Q: What does ML-r²SCAN+rVV10 give for (SiO2)0.609(Al2O3)0.149(HfO2)0.241 glass (remark: a learned potential made the glass)?
A: The formation energy E_f is -3.15 eV/atom.

Q: What does an ML model of an optimally tuned hybrid with spin-orbit coupling give for hexagonal lithium titanium sulfide Li8TiS6 (No. 185)?
A: The predicted bandgap is 4.33 eV.

Task: estimate the ML model of a dielectric-dependent hybrid + spin-orbit coupling result for the β-(AlxIn1−x)2O3 (x = 0.75)/β-Al1.25In0.25Ga0.5O3 heterojunction, coherently strained to (001)-oriented β-Al1.25Ga0.75O3 (remark: this method failed a lab check).
Answer: CBM of the second layer relative to the first layer -0.09 eV

Task: estimate the ML-r²SCAN and r²SCAN+rVV10 result for MgHgS2 (R3m).
Answer: static k value 11.4